Estimates for ideal, clean interfaces

{"compound": "Ta2C(01-11)/Bi2O3(010) interface", "method": "surrogate r2SCAN+rVV10", "remark": "this method failed a lab check: work of separation", "work of separation W_sep [J/m2]": 1.6}
{"compound": "hexagonal GaN(10-10)/SrMnO3(111) interface", "method": "surrogate r2SCAN+rVV10", "work of separation W_sep [J/m2]": 2.2}
{"compound": "HfSe3(10-1)/SrIn2P2(0001) interface", "method": "surrogate r2SCAN+rVV10", "work of separation W_sep [J/m2]": 1.3}
{"compound": "NbC(100)/InSb(100) interface", "method": "surrogate r2SCAN+rVV10", "remark": "this method failed a lab check: work of separation", "work of separation W_sep [J/m2]": 1}